Machine-learning estimates, not calculations

Within estimated r2SCAN+rVV10, boron oxide (01-11) on cubic strontium zirconate (110) is found to have a work of separation of 1.19 J/m².

platinum(110) on scandium monosulfide (100) was studied in estimated r2SCAN+rVV10, where its work of separation equals 3.21 J/m².

Within estimated r2SCAN+rVV10, nickel chloride (0001) on tetragonal hafnium oxide (101) is found to have a work of separation of 0.39 J/m².

Within estimated r2SCAN+rVV10, lutetium(10-11) on trigonal praseodymium(III) oxide (0001) (remark: this method failed a lab check: work of separation) is found to have a work of separation of 1.9 J/m².

Within estimated r2SCAN+rVV10, Mo2GaC(0001) on YGe3(001) is found to have a work of separation of 3.73 J/m².

Within estimated r2SCAN+rVV10, copper(111) on Ba2NF(10-14) (remark: this method failed a lab check: work of separation) is found to have a work of separation of 1.15 J/m².

P-421c Pd4Se(001) on P63/mcm Ta5N6(10-10) was studied in estimated r2SCAN+rVV10, where its work of separation equals 3.95 J/m².

Ti(0001) on HfGeO4(001) (scheelite structure) was studied in estimated r2SCAN+rVV10 (remark: this method failed a lab check: a work of adhesion's change between two substrates), where its work of separation equals 4.24 J/m².

Within estimated r2SCAN+rVV10, chromium monoboride (010) on scandium monosulfide (100) is found to have a work of separation of 2.4 J/m².

Within estimated r2SCAN+rVV10, tantalum(110) on copper zinc silicon sulfide (110) (remark: this method failed a lab check: work of separation) is found to have a work of separation of 2.13 J/m².

silicon ditelluride (0001) on potassium bismuth sulfide (10-14) was studied in estimated r2SCAN+rVV10 (remark: this method failed a lab check: work of separation), where its work of separation equals 0.32 J/m².

I41/amd Mo2N(001) on Pnma Ir3Si4(100) was studied in estimated r2SCAN+rVV10, where its work of separation equals 3 J/m².